Neural-network predictions for known or invented materials

[ML-r²SCAN] S3 Si1 Sr1 in C2/m: vm = 2.80 km/s
[ML-r²SCAN] ScNi2Cu4 in I4/mmm: vm = 3.04 km/s
[ML-r²SCAN] NbFe4P16 in C2/c: vm = 5.85 km/s
[ML-r²SCAN] Lu6SeO12 in R-3: vm = 3.25 km/s
[ML-r²SCAN] Ca2 La1 O6 Ta1 in Pc: vm = 3.72 km/s
[ML-r²SCAN] DyPtAu in Pnma: vm = 1.66 km/s
[ML-r²SCAN] Al10 Au1 Ti1 in Immm: vm = 3.55 km/s
[ML-r²SCAN] Ca3 Er1 N8 Nb3 in R-3m: vm = 5.13 km/s
[ML-r2SCAN+U] GaRhHfO6 in P42nm: vm = 3.94 km/s
[ML-r²SCAN] Fe1 Ga1 Ni1 Ta1 in F-43m: vm = 3.09 km/s
[ML-r²SCAN] Ru2 Si2 Sm1 in I4/mmm: vm = 3.67 km/s
[ML-r²SCAN] phenakite-type Li2SeO4: vm = 2.94 km/s
[ML-r2SCAN+rVV10] Se24H34Br2O2Si2 in P-1: vm = 1.53 km/s
[ML-r²SCAN] Al1 Si5 Zr3 in Cmcm: vm = 4.98 km/s
[ML-r2SCAN+rVV10] Br10 Cl15 Ge3 H15 O5 Sn2 in P63: vm = 1.61 km/s
[ML-r²SCAN] RhBi2 in I4/mcm: vm = 1.61 km/s
[ML-r²SCAN] Ca2Rh4GaSb3 in Pmm2: vm = 2.33 km/s
[ML-r²SCAN] Mn3Co5As6 in P3: vm = 3.06 km/s
[ML-r²SCAN] Co1 Mg1 Mo4 O8 in F-43m: vm = 3.20 km/s
[ML-r²SCAN] Hf4 N4 Ta1 in I4/m: vm = 3.69 km/s
[ML-r²SCAN] CaPd2Ag in P4/mmm: vm = 2.37 km/s
[ML-r2SCAN+U] Ag5 F12 Fe3 in P-62m: vm = 2.00 km/s
[ML-r²SCAN] Na5 S8 Ta1 W1 in P-4: vm = 1.85 km/s
[ML-r²SCAN] Ag1 Bi5 Y6 in Cmmm: vm = 2.18 km/s